Learned estimates of DFT results for materials that may not exist (not calculations).

When amorphous Hf93Ti7 oxide is calculated with ML-r2SCAN+rVV10 (remark: a learned potential made the glass), the mass density is 9.2 g/cm3.
We ran ML-r2SCAN+rVV10 on Am3Rb2CsSe6 (No. 143) and found that its estimated energy band gap is 0.0 eV.
We ran an ML model of a learned potential on amorphous Si51Al37Ti7Sc5 oxynitride with 30% N and found that its mass density is 2.8 g/cm3.
We ran ML-RPBE on the (111) surface of Co4MnAu (No. 216) and found that its ΔE_H (RPBE) is -0.4 eV.